- interface of β-Ga2O3 with β-In0.5Al1.5O3 grown on β-Al0.75Ga1.25O3(010): an ML model of a dielectric-dependent hybrid + SOC (remark: this method failed a lab check) valence band offset E_v(β-Ga2O3) − E_v(β-Al1.5In0.5O3) 0.2 eV